Estimates, from a fitted model

ML-estimated band gap [eV]:
Cu0.7Ag0.3FeS2 0.49
LiIn2KSe4 2.5
CsAlTe2 2.8
Te0.5PbS0.15Se0.315O0.035 0.37
Sn0.97In0.03Se2 1.1
ordered ZnS0.5Te0.5 2.5
Sn3(SCl)2 1.8
Ag2Bi2Au2S3I8 1.2